| Formula | Space group | Theory | Result |
|---|---|---|---|
| ScCoAl3 intermetallic | Pm-3m | ML-r2SCAN | C11 199 GPa |
| BaPd4Se2 | R-3m | ML-r2SCAN | imaginary part of the dielectric constant due to interband transitions at 0.5 eV 32.8 |